Predictions of a model fitted to DFT for real and hypothetical materials:

Within ML-r2SCAN meta-GGA, Sr3Ta4O12F2 in R-3m is found to have a mh* of 2.8 m0.